# Values estimated by a neural network

According to ML-r2SCAN shifted to the HSE06 gap, PdAsF5 (space group No. 2) has a predicted onset above band gap of 0.19 eV.
According to ML-r2SCAN shifted to the HSE06 gap, Sr2VSe3F2 (space group No. 62) has a predicted onset above band gap of 0.09 eV.
According to ML-r2SCAN+rVV10 shifted to the HSE06 gap, MoPaO6 (space group C2) has a predicted onset above band gap of 0.20 eV.
At the ML-r2SCAN+rVV10 shifted to the HSE06 gap level, Rb2PtGe2S6 (space group No. 147) shows a predicted onset above band gap of 0.32 eV.